# A fitted model's guesses for materials that may not exist (not first-principles results)

Calculations on Au<sub>2</sub>MnCa (R-3m) with ML-r²SCAN yield an imaginary part of the interband dielectric function at 3 eV of 6.7.

With ML-r²SCAN, we obtain for ErAgSn (P-62m) an imaginary part of the interband dielectric function at 3 eV of 17.

Calculations on Ga<sub>2</sub>HgPt<sub>6</sub>Mg<sub>3</sub> (I4/mmm) with ML-r²SCAN yield an imaginary part of the interband dielectric function at 3 eV of 11.

With ML-r²SCAN, we obtain for MgIrNiSc (Pnma) an imaginary part of the interband dielectric function at 3 eV of 11.